Machine-learning estimates, not calculations

crystal  space group  case  theory  result
h-BN  P63/mmc  F on N's site next to Si on B's site  ML-HSE06 hybrid DFT  E_bind for Fermi energy at the valence band edge (energy released on pairing) -1.57 eV
2H-WSe₂  -  Se vacancy complexed with a Sn atom occupying a W lattice site  ML-HSE06 hybrid DFT  E_bind for neutral defects (energy released on pairing) 0.63 eV
zinc-blende ZnS  F-43m  N on S's site next to a vacancy of S  estimated HSE06 hybrid DFT  E_bind for neutral defects (energy released on pairing) 1.57 eV
wurtzite BeO  No. 186  Sr atom occupying a Be lattice site complexed with a N atom occupying an O lattice site  ML-HSE06 hybrid DFT  E_bind for Fermi energy at mid-gap (energy released on pairing) -0.1 eV
sphalerite ZnTe  -  Y atom occupying a Zn lattice site complexed with a Ga atom occupying a Zn lattice site  ML-predicted HSE06 hybrid DFT  E_bind for neutral defects (energy released on pairing) 0.83 eV
sinoite (Si₂N₂O)  -  interstitial H atom complexed with a Ge atom occupying a Si lattice site  surrogate HSE06 hybrid DFT  E_bind for Fermi energy at mid-gap (energy released on pairing) 0.2 eV
C-type Y₂O₃  -  S atom occupying an O lattice site complexed with a Ga atom occupying an Y lattice site  ML-estimated HSE06 hybrid DFT  E_bind for neutral defects (energy released on pairing) 1.3 eV
zinc-blende GaSb  -  S atom occupying a Sb lattice site complexed with a Lu atom occupying a Ga lattice site  ML-predicted HSE06 hybrid DFT  E_bind for Fermi energy at the conduction band edge (energy released on pairing) 0.67 eV
monoclinic Ga₂O₃  -  Ga vacancy complexed with a Re atom occupying a Ga lattice site  ML-estimated HSE06 hybrid DFT  E_bind for (Re_Ga-V_Ga)′′ formed from Re_Ga• + V_Ga′′′ (energy released on pairing) 1.51 eV
monoclinic HfO2  P21/c  N on O's site next to interstitial Na  surrogate HSE06 hybrid DFT  E_bind for (N_O-Naᵢ)′′ formed from N_O′ + Naᵢ′ (energy released on pairing) 0.03 eV
wurtzite AlN  -  interstitial Be atom complexed with a Sn atom occupying an Al lattice site  ML-estimated HSE06 hybrid DFT  E_bind for neutral defects (energy released on pairing) 1.14 eV
cassiterite (SnO₂)  -  Ga atom occupying a Sn lattice site complexed with a Ca atom occupying a Sn lattice site  surrogate HSE06 hybrid DFT  E_bind for (Ca_Sn-Ga_Sn)′′ formed from Ca_Sn′ + Ga_Sn′ (energy released on pairing) 0.2 eV
HfZrO4  Pc  In on Hf's site next to P on Hf's site, an ordered alloy  surrogate HSE06 hybrid DFT  E_bind for Fermi energy at mid-gap (energy released on pairing) 0.44 eV
ZnGaInO₄  No. 10  Si atom occupying a Zn lattice site complexed with a Be atom occupying a Zn lattice site, ordered alloy phase  estimated HSE06 hybrid DFT  E_bind for (Be_Zn-Si_Zn)•• formed from Be_Zn× + Si_Zn•• (energy released on pairing) 0.15 eV
bixbyite In₂O₃  No. 206  interstitial O complexed with an interstitial Cr atom  ML-estimated HSE06 hybrid DFT  E_bind for (Crᵢ-Oᵢ)× formed from Crᵢ× + Oᵢ× (energy released on pairing) 2.01 eV
wurtzite GaN  P63mc  Li on Ga's site next to interstitial O  ML-estimated HSE06 hybrid DFT  E_bind for Fermi energy at the conduction band edge (energy released on pairing) -0.4 eV
hexagonal La₂O₃  -  N atom occupying an O lattice site complexed with an As atom occupying an O lattice site  ML-estimated HSE06 hybrid DFT  E_bind for neutral defects (energy released on pairing) 1.37 eV
quartz (SiO₂)  No. 154  interstitial K atom complexed with an interstitial H atom  surrogate HSE06 hybrid DFT  E_bind for (Hᵢ-Kᵢ)•• formed from Hᵢ• + Kᵢ• (energy released on pairing) -0.99 eV
monoclinic ZrO₂  -  Sr atom occupying a Zr lattice site complexed with a Sn atom occupying a Zr lattice site  ML-predicted HSE06 hybrid DFT  E_bind for neutral defects (energy released on pairing) 0.52 eV
cubic CeO₂  -  interstitial H atom complexed with a N atom occupying an O lattice site  surrogate HSE06 hybrid DFT  E_bind for (N_O-Hᵢ)••••• formed from N_O•••• + Hᵢ• (energy released on pairing) -0.25 eV
4H-SiC  -  Sb atom occupying a Si lattice site complexed with a S atom occupying a C lattice site  estimated HSE06 hybrid DFT  E_bind for (S_C-Sb_Si)••• formed from S_C•• + Sb_Si• (energy released on pairing) -1.49 eV
fluorite CaF₂  -  interstitial Be atom complexed with a F antisite on the Ca site  surrogate HSE06 hybrid DFT  E_bind for (F_Ca-Beᵢ)′ formed from F_Ca′′′ + Beᵢ•• (energy released on pairing) 4.48 eV
B4 ZnO  -  Ge atom occupying a Zn lattice site complexed with a Cl atom occupying an O lattice site  ML-estimated HSE06 hybrid DFT  E_bind for (Cl_O-Ge_Zn)• formed from Cl_O• + Ge_Zn× (energy released on pairing) 0.05 eV
alpha-Al₂O₃  No. 167  interstitial Cu atom complexed with a C atom occupying an O lattice site  ML-estimated HSE06 hybrid DFT  E_bind for (C_O-Cuᵢ)••• formed from C_O•• + Cuᵢ• (energy released on pairing) 0.5 eV
ZB GaAs  -  interstitial Cr atom complexed with an interstitial C atom  ML-estimated HSE06 hybrid DFT  E_bind for (Cᵢ-Crᵢ)′ formed from Cᵢ′ + Crᵢ× (energy released on pairing) 1.19 eV
Ge-I  -  substitutional S complexed with substitutional Pt  estimated HSE06 hybrid DFT  E_bind for neutral defects (energy released on pairing) 1.54 eV
zinc-blende GaP  -  interstitial F atom complexed with a F atom occupying a P lattice site  ML-predicted HSE06 hybrid DFT  E_bind for neutral defects (energy released on pairing) 2.64 eV
C-type Sc₂O₃  -  Ti atom occupying a Sc lattice site complexed with an In atom occupying a Sc lattice site  surrogate HSE06 hybrid DFT  E_bind for (In_Sc-Ti_Sc)•• formed from In_Sc• + Ti_Sc• (energy released on pairing) -0.11 eV
2H-MoS₂  No. 194  Nb atom occupying a Mo lattice site complexed with a Hf atom occupying a Mo lattice site  estimated HSE06 hybrid DFT  E_bind for (Hf_Mo-Nb_Mo)′′′ formed from Hf_Mo′′ + Nb_Mo′ (energy released on pairing) -0.95 eV
diamond cubic Si  No. 227  interstitial F atom complexed with substitutional Ag  ML-predicted HSE06 hybrid DFT  E_bind for Fermi energy at the valence band edge (energy released on pairing) 0.6 eV
β-Si₃N₄  -  Hf atom occupying a Si lattice site complexed with a Ga atom occupying a Si lattice site  ML-HSE06 hybrid DFT  E_bind for (Ga_Si-Hf_Si)× formed from Ga_Si× + Hf_Si× (energy released on pairing) 0.08 eV
rutile GeO₂  No. 136  Zn atom occupying a Ge lattice site complexed with a Si atom occupying an O lattice site  ML-HSE06 hybrid DFT  E_bind for Fermi energy at the conduction band edge (energy released on pairing) -0.59 eV